Approximate values: calculated results with some random noise added.

The approximate HSE functional places the migration barrier for 3D diffusion for Na hopping between interstitial positions in zinc-blende boron nitride (F-43m, cubic, 1+ charge state) at 1.63 eV.
Estimated migration barrier for 3D diffusion for Ta hopping between interstitial positions in zinc-blende ZnTe (F-43m, cubic, 2+ charge state, unpaired electrons: 3) (remark: The search reached its limit of time before it had tried every likely hop, so a lower path is likelier than usual; If the spin changes on the way, to 1 unpaired electrons, the barrier in r2SCAN could be as low as 1.74 eV) (approximate HSE): about 1.81 eV.
In the case of Ge hopping between interstitial positions in wurtzite beryllium oxide (P6<sub>3</sub>mc, hexagonal, neutral charge state), the (0 0 1) in-plane migration barrier from approximate r²SCAN is 0.50 eV.
For Ni migration by the interstitial mechanism in CaF2 (Fm-3m, fluorite-type, charge +2, unpaired electrons: 2), the approximate r²SCAN migration barrier for 3D diffusion is about 2.0 eV.
